These calculated values have been blurred a little, so none is exact

crystal; symmetry; case; functional; remark; result
tetragonal SrTiO3; -; He(i) in charge state 0; approximate HSE06; -; rate-limiting migration barrier (in all three dimensions) 0.93 eV
4H-SiC; P63mc; complex of substitutional Cl on the C sublattice and a Mg_Si substitution; approximate HSE06; -; binding energy for all-neutral constituents 6.6 eV
zinc-blende GaAs; -; missing gallium atom; approximate HSE06; v_Ga can rearrange into a lower defect; (-2/-3) level measured from the valence band maximum 0.78 eV
monoclinic HfO2; P21/c; one Sn atom in place of a host Hf atom adjacent to the Hf vacancy; approximate HSE06; "the host may rearrange around Sn_Hf–v_Hf(0); Sn_Hf–v_Hf can rearrange into a lower defect; the host may rearrange around v_Hf(0)"; defect-pair binding energy for Sn_Hf(0) + v_Hf(0) → Sn_Hf–v_Hf(0) -0.82 eV
beta-Si3N4; P63/m; Al atom occupying a Si site next to an Al atom occupying a Si site; approximate HSE06; -; transition level below conduction band (-1/-2) 3.79 eV
Sc2O3; -; +3 state of diffusing Co interstitials, bixbyite; approximate r2SCAN; "r2SCAN's barrier changed by -0.30 eV from the smaller supercell to the larger, so it may not be converged in the cell's size; At the highest saddle the closed shell isn't the lowest electronic state; If the spin changes on the way, to 2 unpaired electrons, the barrier in r2SCAN in the smaller cell could be as low as 2.16 eV; If the spin changes on the way, to 4 unpaired electrons, the barrier in r2SCAN could be as low as 2.07 eV; If the spin changes on the way, to 4 unpaired electrons, the barrier in HSE06 could be as low as 1.94 eV"; migration enthalpy (in all three dimensions) 3.24 eV
GaN; -; interstitial Cl in the +1 charge state, wurtzite; approximate HSE06; -; kinetic barrier to long-range diffusion (in all three dimensions) 1.2 eV
BN; F-43m; B-site Ca with an adjacent B vacancy, q = -4, zinc-blende; approximate r2SCAN; -; kinetic barrier to long-range diffusion (in all three dimensions) 4.17 eV
HfSiO4; I41/amd; interstitial gold diffusion, zircon-type, charge -1; approximate r2SCAN; -; migration barrier (along [0 0 1]) 0.61 eV
CoSi2; Fm-3m; W substituting Co and migrating via a Co vacancy, fluorite-type; approximate r2SCAN; -; activation energy for migration (in all three dimensions) 2.65 eV
α-quartz SiO2; P3221; Al substituting for Si immediately neighbouring the Al-on-Si substitution; approximate HSE06; -; energy of the -1/-2 transition above the valence band top 3.37 eV
α-Al2O3; -; N_O-V_Al pair; approximate HSE06; "N_O–v_Al(+2) can rearrange into a lower defect; N_O–v_Al can rearrange into a lower defect; v_Al can rearrange into a lower defect"; defect-pair binding energy for N_O(+2) + v_Al(0) → N_O–v_Al(+2) 6.05 eV